C22H18N4O6 (P-1) / ML-r²SCAN+rVV10 / elastic stiffness constant C33 31 GPa